Machine-learning estimates, not calculations

crystal, method, remark, result
NdZn(100) [Pm-3m] grown on Rb2SnCl6(100) [Fm-3m], ML-estimated r2SCAN+rVV10, this method failed a lab check: work of separation, ideal work of separation (W_sep) 0.6 J m⁻²
I-42d CuInSe2(101) on P-3m1 Ac2O3(0001), ML-estimated r2SCAN+rVV10, -, ideal work of separation (W_sep) 0.99 J m⁻²
P63/mmc Ti3AlC2(0001) on Fm-3m YB12(110), ML-estimated r2SCAN+rVV10, -, ideal work of separation (W_sep) 5.52 J m⁻²
Nd2O2Se(0001) [P-3m1] grown on V2O5(001) [P21/m], ML-estimated r2SCAN+rVV10, -, ideal work of separation (W_sep) 1.02 J m⁻²
InF3(11-20) [R-3c] grown on Ge2ON2(100) [Cmc21], ML-estimated r2SCAN+rVV10, -, ideal work of separation (W_sep) 2.39 J m⁻²
R-3m Bi2Se3(0001) on Pm-3m CsBr(110), ML-estimated r2SCAN+rVV10, -, ideal work of separation (W_sep) 0.23 J m⁻²
Pnnm CuSe2(010) on I4/mmm In(110), ML-estimated r2SCAN+rVV10, -, ideal work of separation (W_sep) 0.85 J m⁻²
Co2MnGe(111) [Fm-3m] grown on Ba3In2O6(001) [I4/mmm], ML-estimated r2SCAN+rVV10, this method failed a lab check: work of separation, ideal work of separation (W_sep) 1.5 J m⁻²
CuPd(110) on LiGaO2(010) (β-NaFeO2 structure), ML-estimated r2SCAN+rVV10, this method failed a lab check: a work of adhesion's change between two substrates, separation work 1.44 J m⁻²
Fm-3m Cs2SnCl6(110) on R-3m RbDyO2(10-14), ML-estimated r2SCAN+rVV10, -, ideal work of separation (W_sep) 0.28 J m⁻²
NbSe3(10-1) [P21/m] grown on Ir(111) [Fm-3m], ML-estimated r2SCAN+rVV10, -, ideal work of separation (W_sep) 1.35 J m⁻²
BaCO3(001) [Pnma] grown on KCuO2(110) [Cmcm], ML-estimated r2SCAN+rVV10, -, ideal work of separation (W_sep) 0.9 J m⁻²